A Sn-on-Mg antisite defect (Sn<sub>Mg</sub>) in Mg<sub>2</sub>SnGeP<sub>4</sub> (space group I-4) (optimal growth conditions for forming the defect) was studied in ML-r2SCAN with HSE06 band edges (remark: further charges may be stable), where its energy of formation for net charge +2 with the electron chemical potential at the VBM equals -1.4 eV. Within ML-r2SCAN with HSE06 band edges, N substituting for O (N<sub>O</sub>) in ScVO<sub>4</sub> (space group I4<sub>1</sub>/amd) (optimal growth conditions for forming the defect) (remark: further charges may be stable) is found to have an energy of formation for net charge +2 with the electron chemical potential at the VBM of 0.2 eV. Within ML-r2SCAN with HSE06 band edges, a native O interstitial (O<sub>i</sub>) in HfTiO<sub>4</sub> (space group P-1) (optimal growth conditions for forming the defect) (remark: further charges may be stable) is found to have an energy of formation for net charge +2 with the electron chemical potential at the VBM of 0.9 eV. A native Ba interstitial (Ba<sub>i</sub>) in BaZr<sub>5</sub>Bi<sub>2</sub>O<sub>14</sub> (space group P2<sub>1</sub>/c) (optimal growth conditions for forming the defect) was studied in ML-r2SCAN with HSE06 band edges (remark: further charges may be stable), where its energy of formation for net charge +2 with the electron chemical potential at the VBM equals 0.3 eV. A vacant Cd site (Va<sub>Cd</sub>) in MgCdS<sub>2</sub> (space group Cm) (optimal growth conditions for forming the defect) was studied in ML-r2SCAN+rVV10 with HSE06 band edges (remark: further charges may be stable), where its energy of formation for net charge +2 with the electron chemical potential at the VBM equals 1.1 eV. A native Se interstitial (Se<sub>i</sub>) in HgSe (space group P3<sub>2</sub>21) (optimal growth conditions for forming the defect) was studied in ML-r2SCAN+rVV10 with HSE06 band edges (remark: further charges may be stable), where its energy of formation for net charge +2 with the electron chemical potential at the VBM equals 0.5 eV. Within ML-r2SCAN+rVV10 with HSE06 band edges, As on O's site in Te3SeO8 (space group P-1) (in the growth that favours it most) (remark: further charges may be stable) is found to have an energy of formation for net charge +2 with the electron chemical potential at the VBM of 0.2 eV. P substituting for O (P<sub>O</sub>) in langasite-type Ca<sub>3</sub>Al<sub>3</sub>NbSi<sub>2</sub>O<sub>14</sub> (optimal growth conditions for forming the defect) was studied in ML-r2SCAN with HSE06 band edges (remark: further charges may be stable), where its energy of formation for net charge +2 with the electron chemical potential at the VBM equals -1.9 eV. Within ML-r2SCAN with HSE06 band edges, a vacant Zn site (Va<sub>Zn</sub>) in Ag<sub>2</sub>ZnSiTe<sub>2</sub>S<sub>2</sub> (space group C2) (optimal growth conditions for forming the defect) (remark: further charges may be stable) is found to have an energy of formation for net charge +2 with the electron chemical potential at the VBM of 1.7 eV. Within ML-r2SCAN with HSE06 band edges, interstitial Ti in Ti3SiO8 (space group P-1) (in the growth that favours it most) (remark: further charges may be stable) is found to have an energy of formation for net charge +2 with the electron chemical potential at the VBM of -4.1 eV. An Y-on-Tm antisite defect (Y<sub>Tm</sub>) in YTmSe<sub>3</sub> (space group P2<sub>1</sub>/m) (optimal growth conditions for forming the defect) was studied in ML-r2SCAN+rVV10 with HSE06 band edges (remark: further charges may be stable), where its energy of formation for net charge +2 with the electron chemical potential at the VBM equals 0.8 eV. Interstitial S in BiGaRh2S6 (space group P21/m) (in the growth that favours it most) was studied in ML-r2SCAN with HSE06 band edges (remark: further charges may be stable), where its energy of formation for net charge +2 with the electron chemical potential at the VBM equals 1.1 eV.